Neural-network predictions for real and hypothetical materials (not first-principles results):

monoclinic NaH8BC4O4(10-1) surface (C2/c, no. 15)
functional: an ML model of the study of adsorption in HSE06+D4 (starting from r2SCAN's structures)
E_ads of OH (HSE06+D4): 1.7 eV

tetragonal Cs2Li3Al5Te10(110) surface (I-42d, no. 122)
functional: an ML model of the study of adsorption in HSE06 (starting from r2SCAN's structures)
E_ads(H) from HSE06: 0.5 eV

KAl4 (Pnma), (101) surface
functional: ML-RPBE
RPBE adsorption energy of Cl: -1.9 eV

NdYO2(O2) (Cm), (010) surface
functional: an ML model of the study of adsorption in HSE06 (starting from r2SCAN's structures)
E_ads(F) from HSE06: 0.0 eV

trigonal Fe3O(11-22) surface (P-31c, no. 163)
functional: ML-RPBE
CO adsorption energy (RPBE): -1.5 eV

tetragonal Ga2SiS(101) surface (I-42d, no. 122)
functional: ML-RPBE
RPBE adsorption energy of H: -0.1 eV

orthorhombic PbGeO4(011) surface (Pbcn, no. 60)
functional: an ML model of the study of adsorption in HSE06+D4 (starting from r2SCAN's structures)
energy of adsorption of fluorine from D4-corrected HSE06: 1.5 eV

tetragonal OsO2 (osmium dioxide) (P42/mnm, no. 136), (110) slab
functional: ML-RPBE
RPBE adsorption energy of H: -0.8 eV

orthorhombic Pd3PtScAl(120) surface (Pmn21, no. 31)
functional: ML-RPBE
CO adsorption energy (RPBE): -1.3 eV

triclinic Fe2SiSn(01-1) surface (P1, no. 1)
functional: ML-RPBE
RPBE adsorption energy of H: -0.4 eV

tetragonal Hf2YPb(001) surface (P4/mmm, no. 123)
functional: an ML model of the study of adsorption in HSE06+D4 (starting from r2SCAN's structures)
energy of adsorption of hydrogen from D4-corrected HSE06: -1.0 eV

orthorhombic Sr2CuBi2Rh(122) surface (Amm2, no. 38)
functional: an ML model of the study of adsorption in HSE06 (starting from r2SCAN's structures)
E_ads(S) from HSE06: -1.7 eV

tetragonal MoBe2(110) surface (I4/mmm, no. 139)
functional: an ML model of the study of adsorption in HSE06 (starting from r2SCAN's structures)
adsorption energy E_ads of CO calculated with the HSE06 hybrid functional: -2.2 eV

Hf3AlN (Cmcm), (010) surface
functional: ML-RPBE
RPBE adsorption energy of H: -0.8 eV

hexagonal Ti2Mn3Ge(0001) surface (P63/mmc, no. 194)
functional: an ML model of the study of adsorption in HSE06 (starting from r2SCAN's structures)
adsorption energy E_ads of NH3 calculated with the HSE06 hybrid functional: -1.2 eV

tetragonal HfPt6Sn(100) surface (P4/mmm, no. 123)
functional: ML-RPBE
RPBE adsorption energy of S: -1.6 eV

orthorhombic MgGeO3 (magnesium metagermanate) (Pnma, no. 62), (100) slab
functional: ML-RPBE
OH adsorption energy (RPBE): 1.3 eV

orthorhombic Y4GaGeN(001) surface (Cmcm, no. 63)
functional: ML-DFT-r2SCAN
NH3 adsorption energy (r2SCAN): -1.1 eV

tetragonal CoPd6Cu(102) surface (P4/mmm, no. 123)
functional: ML-BEEF-vdW, on RPBE's structures
ΔE_OH* (BEEF-vdW): 0.2 eV

hexagonal TaV4N5(0001) surface (P-6m2, no. 187)
functional: an ML model of the study of adsorption in HSE06+D4 (starting from r2SCAN's structures)
energy of adsorption of fluorine from D4-corrected HSE06: -1.8 eV

cubic Ti6RhAu(210) surface (Pm-3, no. 200)
functional: an ML model of the study of adsorption in HSE06 (starting from r2SCAN's structures)
E_ads(S) from HSE06: -3.7 eV

tetragonal ReAlSi(001) surface (P4/nmm, no. 129)
functional: ML-RPBE
RPBE adsorption energy of H: -0.6 eV

TaMoFeCoGe2 (Pmn21), (010) surface
functional: an ML model of the study of adsorption in HSE06+D4 (starting from r2SCAN+rVV10's structures)
E_ads of CO (HSE06+D4): -2.4 eV

trigonal Al2VAsO8(0001) surface (P-3m1, no. 164)
functional: ML-RPBE
CO adsorption energy (RPBE): -0.3 eV